Crystal  Functional  Remark  Result
glassy La0.81Hf0.13Si0.06O1.595  ML-r2SCAN with HSE06's shift  a learned potential made the glass; this method failed a lab check  predicted Tauc band gap 5.1 eV
P4132 Ta3Al2C(110) on I41/amd GdVO4(100)  ML-r2SCAN+rVV10 with HSE06 band edges  this method failed a lab check; 4f levels left out  Schottky barrier to the conduction band 0.4 eV